Predictions of a model fitted to DFT for possibly hypothetical materials

[ML-r2SCAN + SOC] As₂Cs₆Fr₃Sb [Pm]: spin-splitting parameter α of the valence band = 0.146 eV Å
[ML-r2SCAN + SOC] Li7BiSe2 [C2]: spin-splitting parameter α of the valence band = 0.145 eV Å
[ML-r2SCAN + SOC] Ge₂Se₅Sn [P1]: spin-splitting parameter α of the valence band = 0.293 eV Å
[ML-r2SCAN + SOC] Ba₂O₁₁S₂V₂ [C2/m]: spin-splitting parameter α of the valence band = 0.000 eV Å
[ML-r2SCAN + SOC] BeCl₂F₈Ge₂Li₄ [C2/c]: spin-splitting parameter α of the valence band = 0.000 eV Å
[ML-r2SCAN + SOC] CuAl(CrO4)2 [C2/m]: spin-splitting parameter α of the valence band = 0.000 eV Å
[ML-r2SCAN + SOC] CsHO₆V₂ [P-1]: spin-splitting parameter α of the valence band = 0.000 eV Å
[ML-r2SCAN + SOC] Ga₁₇H₁₇S₂ [P-1]: spin-splitting parameter α of the valence band = 0.000 eV Å
[ML-r2SCAN + SOC] Cs2CdTe3P2S4 [Immm]: spin-splitting parameter α of the valence band = 0.000 eV Å
[ML-r2SCAN + SOC] FS₄Te [P-1]: spin-splitting parameter α of the valence band = 0.000 eV Å
[ML-r2SCAN + SOC] Zn2TeF2 [I4/mmm]: spin-splitting parameter α of the valence band = 0.000 eV Å
[ML-r2SCAN + SOC] K2TlBiF6 [R3]: spin-splitting parameter α of the valence band = 0.120 eV Å